A fitted model's guesses (not first-principles results):

At the ML-r²SCAN level, Ga$_{2}$Ti$_{2}$O$_{7}$ (space group C2/m, no. 12) shows an effective mass (holes) of 2.55 m_0.

According to ML-r2SCAN+rVV10, RbCs$_{2}$TlCl$_{4}$ (space group I4cm, no. 108) has an effective mass (holes) of 1.47 m_0.

According to ML-r²SCAN, In$_{2}$Zr$_{3}$OF$_{12}$ (space group R$\bar{3}$m, no. 166) has an effective mass (holes) of 5.7 m_0.

At the ML-r²SCAN level, BaAl$_{2}$TeO$_{6}$ (space group P4mm, no. 99) shows an effective mass (holes) of 2.12 m_0.

According to ML-r²SCAN, NaGaO$_{2}$ (space group P4$_{1}$2$_{1}$2, no. 92) has an effective mass (holes) of 3.7 m_0.

According to ML-r2SCAN+U, Rb$_{10}$Co$_{2}$Ni$_{3}$F$_{25}$ (space group Pmc2$_{1}$, no. 26) has an effective mass (holes) of 16.7 m_0.

At the ML-r²SCAN level, Ca$_{2}$Sc$_{2}$O$_{5}$ (space group C2/c, no. 15) shows an effective mass (holes) of 1.98 m_0.

According to ML-r²SCAN, C4H8GeO8 (space group Pnnm) has an effective mass (holes) of 7.6 m_0.

According to ML-r2SCAN+rVV10, Cd$_{3}$Al$_{2}$Ge$_{3}$O$_{12}$ (space group Ia$\bar{3}$d, no. 230) has an effective mass (holes) of 7.2 m_0.

According to ML-r2SCAN+U, Ca4Y3O10 (space group P-1) has an effective mass (holes) of 6.1 m_0.

According to ML-r2SCAN+U, Mg₂CoWO₆ (space group R3, no. 146) has an effective mass (holes) of 7.1 m_0.

According to ML-r2SCAN+rVV10, RbKSi$_{6}$As$_{6}$ (space group Pmc2$_{1}$, no. 26) has an effective mass (holes) of 1.00 m_0.